These calculated values have been blurred a little, so none is exact.

Going by approximate DFT (r2SCAN), the lowest energy found relative to the nearest pair (charge +1, 4.4 Å apart) for a nearest-neighbor P_C–Ti_Si pair in 4H-SiC should be 0.24 eV.
The entry for a nearest-neighbor Bi_Ge–Si_Ge pair in alpha-Ge records the approximate DFT (r2SCAN) lowest energy found relative to the nearest pair (charge +1, 4.71 Å apart) as about -0.2 eV.
In the case of a nearest-neighbor N_O–N_O pair in hexagonal GeO2, the lowest energy found relative to the nearest pair (charge -2, 3.93 Å apart) from approximate DFT (r2SCAN) is -0.12 eV.
In the case of a nearest-neighbor In_Zn–N_Se pair in zinc-blende ZnSe, the lowest energy found relative to the nearest pair (charge 0, 4.7 Å apart) from approximate DFT (r2SCAN) is about 0.5 eV.
